Estimates, from a fitted model

# ML-estimated band gap [electron-volts]
K4B9S9 is 2.9
Bi3Se4Cl5O10 is 3.5
W3Cs3AsO13 is 3.5
MnAgAsS3 is 2.0
Gd1.6La0.4O3 is 5.6
Rb0.72K8.28HoTe6 is 2.5
Mn2CaPN (Cmcm, no. 63) is 0.60
CdNiGa4S8 is 2.4